formula  method  minimum atom–atom distance between film and substrate [Å]
cubic TiN(100)/cubic In2O3(110) interface  ML-r²SCAN+rVV10  1.87
tetragonal SrHBr(001)/monoclinic Sr2B2O5(001) interface  ML-r²SCAN+rVV10  2.69
cubic SrF2(110)/hexagonal PbI2(0001) [4H polytype] interface  ML-r²SCAN+rVV10  3.37
pyrite-type PdAs2(110)/orthorhombic Al4CO4(110) interface  ML-r²SCAN+rVV10  1.90
fcc Cu(110)/orthorhombic Hf3AlN(001) interface  ML-r²SCAN+rVV10  2.33
hexagonal Cr2AlC(10-10)/cubic LaPt2(111) interface  ML-r²SCAN+rVV10  2.28
tetragonal ZrAl3(001)/orthorhombic YSi(111) interface  ML-r²SCAN+rVV10  2.60
Fm-3m Cu(110) on Fm-3m Au(111)  ML-r²SCAN+rVV10  2.55
F-43m InP(110) on P3121 Te(10-10)  ML-r²SCAN+rVV10  2.63
P63/mmc Pm(0001) on Fm-3m MgO(100)  ML-r²SCAN+rVV10  2.55
tetragonal Ni3P(101)/monoclinic NbTe2(20-1) interface  ML-r²SCAN+rVV10  2.41
orthorhombic HfTe5(010)/rhombohedral BaTiO3(11-20) interface  ML-r²SCAN+rVV10  3.08
bcc Nb(110)/cubic GeSe(100) interface  ML-r²SCAN+rVV10  2.54
Pmc21 AlInN2(110) [wurtzite (10-10)] on P63/mmc MoSe2(0001)  ML-r²SCAN+rVV10  2.94
hexagonal CdSe(10-10)/orthorhombic CrSBr(001) interface  ML-r²SCAN+rVV10  3.50
hexagonal AuSn(10-11)/hexagonal Ru(0001) interface  ML-r²SCAN+rVV10  2.62